Calculated results with some random noise added

{"compound": "silicon", "system": "extra N atom between lattice sites and one Te atom in place of a host Si atom on neighbouring sites", "method": "approximate HSE06", "E_B (neutral) [eV]": 1.53}
{"compound": "wurtzite GaN", "system": "Be on Ga's site next to Fe on Ga's site", "method": "approximate HSE06", "energy released by the reaction Be_Ga(0) + Fe_Ga(0) + h⁺ → Be_Ga–Fe_Ga(+1) [eV]": 0.19}
{"compound": "rutile SnO2", "system": "complex of a Ta_Sn substitution and a H interstitial", "method": "approximate HSE06", "stabilization energy of the pair in Ta_Sn(+1) + H_i(+1) → Ta_Sn–H_i(+2) [eV]": -0.24}
{"compound": "HfZrO4", "space_group": "Pc", "system": "nearest-neighbor pair of Ta substituting for Hf and F substituting for O, an ordered alloy", "method": "approximate HSE06", "binding energy for F_O(+1) + Ta_Hf(0) → F_O–Ta_Hf(+1) [eV]": -0.03}
{"compound": "monoclinic HfO2", "system": "complex of Mg occupying one Hf site and the Cu interstitial at nearest-neighbour separation", "method": "approximate HSE06", "reaction energy gain for Mg_Hf(-1) + Cu_i(+2) → Mg_Hf–Cu_i(+1) [eV]": 2.13}
{"compound": "zinc-blende InP", "system": "C_P substitution paired with P replacing an In atom", "method": "approximate HSE06", "neutral binding energy [eV]": 1.48}
{"compound": "zinc-blende GaAs", "space_group": "F-43m", "system": "vacancy left by a missing Ga atom with one C atom in place of a host As atom as its nearest neighbour", "method": "approximate HSE06", "remark": "C_As–v_Ga can rearrange into a lower defect; v_Ga can rearrange into a lower defect", "defect-pair binding energy for C_As(-1) + v_Ga(0) → C_As–v_Ga(-1) [eV]": -0.56}
{"compound": "bixbyite Y2O3", "system": "F on O's site next to Hf on Y's site", "method": "approximate HSE06", "pair binding energy at total charge -2 [eV]": -0.33}
{"compound": "α-Ge", "system": "one Si atom in place of a host Ge atom paired with N at a site normally held by Ge at nearest-neighbour distance", "method": "approximate HSE06", "pair binding energy at total charge +1 [eV]": -0.07}
{"compound": "C", "space_group": "Fd-3m", "system": "substitutional N on the C sublattice paired with a P_C substitution", "method": "approximate HSE06", "binding energy, neutral complex from neutral partners [eV]": 2.22}
{"compound": "hafnon (HfSiO4)", "system": "Ti at a site normally held by Hf and F substituting for O on neighbouring sites", "method": "approximate HSE06", "binding energy (positive if they attract) (F_O(+1) + Ti_Hf(0) → F_O–Ti_Hf(+1)) [eV]": 0.45}
{"compound": "fluorite CaF2", "system": "La substituting for Ca paired with O at a F site", "method": "approximate HSE06", "binding energy of the neutral pair [eV]": 6.13}
{"compound": "In0.5Ga0.5As, with In and Ga in alternate (001) planes (the real alloy is mostly random)", "system": "Be on the Ga sublattice paired with C on the As sublattice at nearest-neighbour distance", "method": "approximate HSE06", "complex binding energy for total charge -2 [eV]": -0.85}
{"compound": "α-quartz GeO2", "space_group": "P3121", "system": "F on O's site next to N on O's site", "method": "approximate HSE06", "remark": "F_O–N_O(+1) has rearranged away from the named sites", "binding energy of the pair in charge state +1 [eV]": 0.16}
{"compound": "α-Al2O3", "system": "nearest-neighbor pair of substitutional Hf on the Al sublattice and C replacing an Al atom", "method": "approximate HSE06", "remark": "C_Al–Hf_Al(-2) has rearranged away from the named sites; the host may rearrange around C_Al(-3)", "reaction energy gain for C_Al(-3) + Hf_Al(+1) → C_Al–Hf_Al(-2) [eV]": 2.29}
{"compound": "wurtzite ZnO", "system": "1NN complex of one Cu atom in place of a host Zn atom with Si at a site normally held by Zn", "method": "approximate HSE06", "energy lowering upon pairing, Cu_Zn(0) + Si_Zn(+2) + e⁻ → Cu_Zn–Si_Zn(+1) [eV]": 0.55}